Estimated by a model fitted to DFT

Compound, Space group, Case, Method, Result
polar orthorhombic HfO2, -, B interstitial [+1], ML-predicted r2SCAN, migration barrier 1.17 eV
ZnS, -, "Be(i) in the +2 charge state, zinc-blende", surrogate HSE06, kinetic barrier to long-range diffusion 0.85 eV
SiC, -, "Cu on interstitial sites with charge +2, 4H", ML-predicted r2SCAN, migration barrier 1.77 eV
Y2O3, Ia-3, "migration of interstitial Hf, bixbyite, charge +4", ML-estimated HSE06, hopping barrier for long-range diffusion 2.04 eV